cubic TmAu (110) on top of monoclinic SrAl₄O₇ (110), coincidence cell 2
functional: ML-r2SCAN+rVV10 with HSE06 band edges
remark: this method failed a lab check; 4f levels left out
n-SBH: 1.01 eV

tetragonal SnPd₉Y₂ (#123)
functional: ML-PBEsol
bulk elastic modulus: 156 GPa